Machine-learning estimates, not calculations

1. zirconium monogermanide (010)/tantalum hemicarbide (0001) stack: ML-estimated r²SCAN+rVV10 interfacial work of separation 3.81 J/m2
2. R-3m CsICl2(01-12) on P-6m2 GaSe(0001): ML-estimated r²SCAN+rVV10 interfacial work of separation 0.16 J/m2
3. niobium carbide (100)/manganese bismuth (101̄0) stack: ML-estimated r²SCAN+rVV10 interfacial work of separation 0.71 J/m2
4. P4/mmm BaNb4O6(001) on P63/mmc Cr2AlC(10-10): ML-estimated r²SCAN+rVV10 interfacial work of separation 1.29 J/m2
5. lanthanum fluoride selenide (0001)/sodium selenide (111) stack: ML-estimated r²SCAN+rVV10 interfacial work of separation 0.88 J/m2
6. NdCd(100)/SrCu₂O₂(101) stack: ML-estimated r²SCAN+rVV10 (remark: this method failed a lab check: work of separation) interfacial work of separation 1.99 J/m2
7. scandium trialuminide (110)/strontium fluoride (110) stack: ML-estimated r²SCAN+rVV10 (remark: this method failed a lab check: work of separation) interfacial work of separation 0.96 J/m2
8. indium(110)/silver metagermanate (010) stack: ML-estimated r²SCAN+rVV10 (remark: this method failed a lab check: work of separation) interfacial work of separation 1.77 J/m2
9. Ta₄N₅(100)/Ba₂ZnAs₂(010) stack: ML-estimated r²SCAN+rVV10 (remark: this method failed a lab check: work of separation) interfacial work of separation 1.11 J/m2
10. Pm-3m Ti3AlC(100) on Pn-3m SiC2N4(100): ML-estimated r²SCAN+rVV10 (remark: this method failed a lab check: work of separation) interfacial work of separation 2.18 J/m2
11. Ta₂Te₃(201̄)/tantalum triselenide (102̄) stack: ML-estimated r²SCAN+rVV10 interfacial work of separation 0.26 J/m2
12. P63/mmc Re(0001) on P6/mmm YB2(11-20): ML-estimated r²SCAN+rVV10 interfacial work of separation 3.78 J/m2